ML estimates for known or invented materials (not calculations)

We ran ML-r²SCAN+rVV10 on orthorhombic La2PbBi2 intermetallic (space group Immm, no. 71) and found that its bulk elastic modulus is 53 GPa. When tetragonal dysprosium selenide (Dy4Se7) (space group P-42m, no. 111) is calculated with ML-r²SCAN+rVV10, the bulk elastic modulus is 83 GPa.